Estimates for ideal, clean interfaces

Task: estimate the estimated r2SCAN+rVV10 result for hexagonal V2AlC(0001) deposited on rhombohedral Sb2Te2Se(0001) (remark: this method failed a lab check: work of separation).
Answer: work of separation 1.92 J/m²

Task: estimate the estimated r2SCAN+rVV10 result for Fm-3m LaMg3(110) on Pnma LaCrO3(100) (remark: this method failed a lab check: work of separation).
Answer: work of separation 2.11 J/m²

Task: estimate the estimated r2SCAN+rVV10 result for C2/m CoGe(001) on C2/c SnNb2O6(100) (remark: this method failed a lab check: work of separation).
Answer: work of separation 1.4 J/m²

Task: estimate the estimated r2SCAN+rVV10 result for L12 HfIr3(100) deposited on tetragonal Mo2B(001).
Answer: work of separation 6.91 J/m²

Task: estimate the estimated r2SCAN+rVV10 result for MAX-phase Ti2GaN(0001) deposited on orthorhombic Ag3Sn(100).
Answer: work of separation 3.66 J/m²

Q: What does estimated r2SCAN+rVV10 give for rhombohedral Ti5Al2C3(0001) deposited on tetragonal FePt(101)?
A: The work of separation is 4.74 J/m².

Q: What does estimated r2SCAN+rVV10 give for P63/mmc AlTi4N3(0001) on P63/mmc Na3As(0001) (remark: this method failed a lab check: work of separation)?
A: The work of separation is 1 J/m².

Q: What does estimated r2SCAN+rVV10 give for B2 PrMg(100) deposited on cubic ScS(100)?
A: The work of separation is 1.16 J/m².

Task: estimate the estimated r2SCAN+rVV10 result for tetragonal BaNb4O6(001) deposited on tetragonal TmOI(001) (remark: this method failed a lab check: work of separation).
Answer: work of separation 0.59 J/m²

Q: What does estimated r2SCAN+rVV10 give for Pm-3m TbHg(111) on P63/mmc Re(10-10)?
A: The work of separation is 3.37 J/m².

Task: estimate the estimated r2SCAN+rVV10 result for cementite-type Cr3C(011) deposited on cubic TiIr3(110).
Answer: work of separation 5.71 J/m²

Task: estimate the estimated r2SCAN+rVV10 result for trigonal SiO2(10-10) deposited on rhombohedral ZnPtF6(01-12).
Answer: work of separation 3.02 J/m²

Q: What does estimated r2SCAN+rVV10 give for orthorhombic Pt2Ge3(100) deposited on fcc Pb(111)?
A: The work of separation is 1.95 J/m².

Task: estimate the estimated r2SCAN+rVV10 result for Fm-3m HfN(100) on P63/mmc Sr(10-11).
Answer: work of separation 0.99 J/m²

Q: What does estimated r2SCAN+rVV10 give for tetragonal CrO2(110) deposited on monoclinic Ga2O3(100) (remark: this method failed a lab check: work of separation)?
A: The work of separation is 0.65 J/m².

Q: What does estimated r2SCAN+rVV10 give for a NiAl(110)/MgSiN2(100) (β-NaFeO2 type) stack (remark: this method failed its lab check)?
A: The work of separation is 1.81 J/m².

Q: What does estimated r2SCAN+rVV10 give for rhombohedral Y2C(0001) deposited on cubic La(111)?
A: The work of separation is 1.76 J/m².

Q: What does estimated r2SCAN+rVV10 give for cubic Laves phase YNi2(110) deposited on chalcopyrite AgAlTe2(110) (remark: this method failed a lab check: work of separation)?
A: The work of separation is 2.23 J/m².

Q: What does estimated r2SCAN+rVV10 give for tetragonal Sr4P2O(001) deposited on trigonal GaPO4(10-12)?
A: The work of separation is 1.71 J/m².

Task: estimate the estimated r2SCAN+rVV10 result for P6/mmm ScB2(11-20) on Pm-3m SmRh(110).
Answer: work of separation 3.06 J/m²

Task: estimate the estimated r2SCAN+rVV10 result for tetragonal Zr2Ni(101) deposited on rhombohedral B6As(10-11) (remark: this method failed a lab check: work of separation).
Answer: work of separation 5.52 J/m²

Q: What does estimated r2SCAN+rVV10 give for rhombohedral As(0001) deposited on hexagonal LaSeF(0001) (remark: this method failed a lab check: work of separation)?
A: The work of separation is 0.34 J/m².

Q: What does estimated r2SCAN+rVV10 give for P-3m1 HfTe2(0001) on Pm-3m YZn(100)?
A: The work of separation is 1.63 J/m².

Task: estimate the estimated r2SCAN+rVV10 result for rhombohedral KErS2(0001) deposited on rhombohedral CdCl2(0001).
Answer: work of separation 0.26 J/m²